# Values estimated by a neural network

When C12H14N4S2 (space group P-1, #2) is calculated with ML-r2SCAN+rVV10, the hole effective mass is 6 m_e.

We ran ML-HSE06 with spin–orbit coupling on In0.625Ga0.375As/Al0.1875Ga0.8125As on GaAs0.5625Sb0.4375(110) (remark: this method failed a lab check) and found that its ΔE_c (Al0.1875Ga0.8125As relative to In0.625Ga0.375As) is 0.2 eV.

When Zr(0001) on LaInO3(010) (orthorhombic perovskite structure) is calculated with ML-r2SCAN+rVV10 with HSE06 band edges, the electron injection barrier is 1.0 eV.

When Cd (0001) deposited on La2SiO5 (100) is calculated with ML-r2SCAN+rVV10 (remark: this method failed a lab check), the work of separation is 0.7 J/m2.

When the Al0.6875Ga0.3125As/GaP interface, coherently strained to (110)-oriented GaAs is calculated with ML-HSE06 with spin–orbit coupling (remark: this method failed a lab check), the ΔE_v (Al0.6875Ga0.3125As relative to GaP) is -0.1 eV.

We ran ML-r²SCAN on the AuAl2–3C-SiC (110) interface and found that its interfacial energy γ is 2.1 J/m2.

We ran ML-HSE on Al2Cu2PaTe4 (space group C2/m, #12) and found that its estimated VBM–CBM gap is 0.3 eV.

We ran ML-r2SCAN with HSE06's shift on non-crystalline (ZrO2)0.675(Y2O3)0.139(La2O3)0.066(TiO2)0.12 (remark: a learned potential made the glass; this method failed a lab check) and found that its estimated Tauc band gap is 4.7 eV.

When Sr3Ga13 (space group Amm2) is calculated with ML-r²SCAN, the formation energy is -0.3 eV/atom.

When BaLaMgNbO6 (space group Pmm2) is calculated with ML-r²SCAN, the clamped-ion dielectric permittivity ε(∞) is 4.5.

We ran ML-HSE on amorphous As37Sb18Se45 (remark: a learned potential made the glass) and found that its estimated electronic band gap ignoring tail states is 1.9 eV.

When Y in Al at 550 K is calculated with ML-r²SCAN, the ΔG_seg at grain boundaries is -0.9 eV.

We ran ML-r²SCAN on SrGaZr2N4 (space group Cmcm) and found that its shear modulus G is 106 GPa.

When the Mo3Si–SiGe (001) interface is calculated with ML-r²SCAN, the interfacial energy γ is 1.5 J/m2.

When melt-quenched amorphous SiWOx (Si:W = 83:17) is calculated with ML-r2SCAN with HSE06's shift (remark: a learned potential made the glass; this method failed a lab check), the estimated Tauc band gap is 4.8 eV.

We ran ML-HSE on K2Ba2Br3Cl3 (001) (space group Pnma, #62) (from the bulk band edges) and found that its VBM depth below vacuum is 6.9 eV.

When Ca3GeO (111) (space group Pm-3m, #221) is calculated with ML-GGA-PBEsol, the surface formation energy is 1.2 J/m2.

When Gd3NiAlO7 (space group P63, #173) is calculated with ML-r²SCAN, the B_0 is 140 GPa.

When MgAuW2O8 (space group P-1, #2) is calculated with ML-r²SCAN, the electron effective mass m* is 5 m_e.

We ran ML-r2SCAN+rVV10 on the (010) surface of Sb2SiSe5 (space group Cmc21) and found that its surface formation energy is 0.2 J/m2.

When Ru (0001) deposited on 4H-structured SiC (11−20) is calculated with ML-r2SCAN+rVV10 (remark: this method failed a lab check), the work of separation is 3.6 J/m2.

We ran ML-HSE06 with spin–orbit coupling on AlAs/In0.3125Al0.6875P on In0.2325Ga0.7675As(001) (remark: this method failed a lab check) and found that its ΔE_c (In0.3125Al0.6875P relative to AlAs) is -0.2 eV.

When non-crystalline Ge19Si6Sb20Se40S15 (at.%) is calculated with ML-HSE (remark: a learned potential made the glass), the estimated electronic band gap ignoring tail states is 2.0 eV.

We ran ML-r2SCAN+rVV10 on non-crystalline In21Ge17Sb10B52 (at.%) (remark: a learned potential made the glass) and found that its Young's modulus of elasticity is 86 GPa.

We ran ML-r2SCAN+rVV10 with HSE06 band edges on a vacant Sb site in LiSbSe2 (space group Fd-3m, #227) (at the chemical potential limit most favorable to the defect) (remark: further charges may be stable) and found that its midgap formation energy is -0.4 eV.

When Br on the O site in palmierite (lead potassium sulfate) (at the chemical potential limit most favorable to the defect) is calculated with ML-r2SCAN with HSE06 band edges (remark: further charges may be stable), the midgap formation energy is 2.4 eV.

We ran ML-r²SCAN on the (100) surface of LaCo5Ge3 (space group Cmcm) and found that its surface formation energy is 1.6 J/m2.

When Cl on the O site in V2O5 (divanadium pentoxide) (space group Pmmn, #59) is calculated with ML-r2SCAN+rVV10 with HSE06 band edges (remark: further charges may be stable), the (+/0) CTL above the VBM is 2.6 eV.

We ran ML-r2SCAN+rVV10 on C3H10I3NO3Pb (space group C2, #5) and found that its formation energy is -0.6 eV/atom.

We ran ML-r²SCAN on Mn8Mg5 (101) (space group Pnma, #62) and found that its r²SCAN adsorption energy of H2O is -0.8 eV.

When the GaSb/In0.5Al0.5As0.4375Sb0.5625 interface, coherently strained to (001)-oriented In0.5Al0.5As is calculated with ML-HSE06 with spin–orbit coupling (remark: this method failed a lab check), the ΔE_c (In0.5Al0.5As0.4375Sb0.5625 relative to GaSb) is -0.1 eV.

When Au on the In site in ordered In1.5Ga0.5O3 (space group R-3, #148) is calculated with ML-r2SCAN with HSE06 band edges (remark: further charges may be stable), the (+/0) CTL above the VBM is 1.4 eV.